| crystal | space group | method | result |
|---|---|---|---|
| Sc3Ni4P4 | Immm | ML-r²SCAN+rVV10 | vib. free energy (50 K) 45 meV per atom |
| B2SeS2 | I41md | ML-r²SCAN+rVV10 and r²SCAN | Fröhlich α (electrons) 0.19 |
| Sr₃InOs₂O₉ | P2₁/c | ML-r²SCAN shifted to the HSE06 gap | direct absorption coefficient at 589 nm 15 per μm |
| ZrNb₇Ir₄W | P3m1 | ML-DFT-r2SCAN | spin polarization at the Fermi level 10 % |